ML-r2SCAN+rVV10 and PBEsol+U gives CdSbS2Br in C2/m an ε_ion of 28.5.
ML-r2SCAN predicts that C15H23NO5 in P1 has an ε_ion of 1.12.